Output of a DFT surrogate for real and hypothetical materials (not calculations)

When non-crystalline MgHfSi (atomic ratio Mg:Hf:Si = 53:16:31) is calculated with ML-DFT (r2SCAN) (remark: a learned potential made the glass), the density is 4.1 g/cm³.

When a ZnFe3Cu2P6O24(11-23) slab (R3, rhombohedral) (from the bulk band edges) is calculated with ML-hybrid DFT (HSE06), the ionization potential is 8.5 eV.

We ran ML-r2SCAN with HSE06 band edges on the interface between Y3Si5 and GaN(10-10) (remark: this method failed a lab check) and found that its electron barrier is 0.7 eV.

When MnNiCu6 (P-6m2) is calculated with ML-DFT (r2SCAN), the plasma frequency is 5.0 eV.

We ran ML-DFT (r2SCAN) on Ca2ScTiO6 (P21/c, monoclinic) and found that its plasma frequency is 1.3 eV.

When KSc2Hf4B10O2 (P-6m2, hexagonal) is calculated with ML-hybrid DFT (HSE06), the estimated band gap is 0.0 eV.

When Pr on Ca's site in Ca2GeO4 (P31m) (in the growth that favours it most) is calculated with ML-r2SCAN with HSE06 band edges (remark: further charges may be stable), the formation energy with Fermi level in mid gap is -0.5 eV.

When trinickel aluminide (Ni3Al) (Pm-3m, cubic) is calculated with ML-r2SCAN, from the Fermi surface, the mean plasma frequency is 4.5 eV.

When a-ZrO2 with a Sr3Hf overlayer is calculated with ML-DFT (r2SCAN) (remark: a learned potential made the glass), the unrelaxed work of separation is 3.3 J/m².

We ran ML-r2SCAN+rVV10 on VSe4 (C2/c) (remark: without LO-TO splitting) and found that its highest zone-center phonon frequency is 352 cm⁻¹.

We ran ML-DFT (r2SCAN) on V2Fe3B4Sb (P213, cubic) and found that its bulk modulus is 187 GPa.

When Li11Ti4Ni4Sb9 (I-42m, tetragonal) is calculated with ML-hybrid DFT (HSE06), the estimated band gap is 0.8 eV.

When Ba5Ru2O10 (C2221) is calculated with ML-DFT (r2SCAN), the estimated band gap is 1.3 eV.

When BaGe6Ta8 (R-3, rhombohedral) is calculated with ML-r2SCAN+rVV10, the formation energy is -0.3 eV per atom.

When amorphous Si85Al15 oxynitride with 56% N is calculated with ML-r2SCAN with HSE06's shift (remark: a learned potential made the glass; this method failed a lab check), the estimated Tauc gap is 5.1 eV.

When O migration by the vacancy mechanism in Sr2CoO2Cl2 (I4/mmm) (charge: -2, path: the easiest) is calculated with ML-r2SCAN+U on a learned potential's paths, the migration barrier is 0.9 eV.

We ran ML-DFT (r2SCAN) on Nd3Pt4Zn4 (Immm) and found that its plasma frequency is 3.9 eV.

When the GaP0.0625As0.9375/Al0.4375In0.5625P heterojunction (substrate: Ge(110)) is calculated with ML-HSE06+SOC (remark: this method failed a lab check), the hole barrier from the first layer into the second is 0.6 eV.

We ran ML-DFT (r2SCAN) on a Na2Li7GdTi2O10(110) slab (Pmn21, orthorhombic) (from the bulk band edges) and found that its ionization potential is 4.9 eV.

We ran an ML model of a dielectric-dependent hybrid+SOC on the LaSc0.25Ga0.75O3/K0.5Ag0.5Nb0.75Sb0.25O3 heterojunction (substrate: BaTiO3(001)) (remark: this method failed a lab check) and found that its hole barrier from the first layer into the second is -0.2 eV.

We ran ML-r2SCAN+rVV10 on glassy Si–Al–O–N (26.2 at.% Si, 14.1 at.% Al, 31.6 at.% O and 28 at.% N) (remark: a learned potential made the glass) and found that its density is 2.9 g/cm³.

When a MoCo3(0001) slab (P-6m2, hexagonal) is calculated with ML-BEEF-vdW, on RPBE's structures, the adsorption energy of H by BEEF-vdW is -0.6 eV.

When Al on Si's site in CrSi2 (P6222) (in the growth that favours it most) is calculated with ML-r2SCAN with HSE06 band edges (remark: further charges may be stable), the formation energy with Fermi level in mid gap is -0.3 eV.

When a film of a-Nd0.7Hf0.3O1.65 on 4H-SiC is calculated with ML-r2SCAN with hybrid band edges (remark: a learned potential made the glass; this method failed a lab check; 4f levels left out), the electron barrier is 0.2 eV.

We ran ML-r2SCAN+rVV10 with HSE06 band edges on V(110) on KBr(110) (rock salt structure) and found that its electron barrier is 1.1 eV.

We ran ML-r2SCAN+rVV10 on glassy Al–Hf–O (32.1 at.% Al, 6.6 at.% Hf and 61.3 at.% O) (remark: a learned potential made the glass) and found that its formation energy is -3.3 eV/atom.

When MgCo3C (Pm-3m, cubic) is calculated with ML-DFT (r2SCAN), the plasma frequency is 2.3 eV.

We ran ML-hybrid DFT (HSE06) on Gd2VZnAs2O2 (P-4m2) and found that its estimated band gap is 0.0 eV.

When Zn on Nb's site in Nb2O5 (Cmcm) is calculated with ML-r2SCAN+rVV10 with HSE06 band edges (remark: further charges may be stable), the transition level above valence band (+1/0) is 1.2 eV.

We ran ML-r2SCAN+rVV10 on C17H16O2S (P-1, triclinic) and found that its shear modulus is 5 GPa.

When an ordered InAs0.5P0.5(001) slab (P-4m2, tetragonal) is calculated with ML-r2SCAN+rVV10, the ionization potential is 5.1 eV.

When WNi6Sb (Pmm2) is calculated with ML-DFT (r2SCAN), the formation energy is 0.0 eV per atom.